Q: What does ML-r2SCAN give for the hexagonal FeMoP2 (10-11) surface in P63/mmc?
A: The surface energy per unit area is 1.81 J m-2.

Task: estimate the ML-r2SCAN result for Hf3Si2 on a GaN(0001) substrate.
Answer: areal energy density of the interface -0.11 J m-2

Q: What does ML-r2SCAN give for La2Zn7Ga in P-4m2?
A: The modulus of rigidity is 36.7 GPa.

Q: What does ML-r²SCAN+U give for Be5CO5 in Imm2?
A: The ΔEf is -2.45 eV per atom.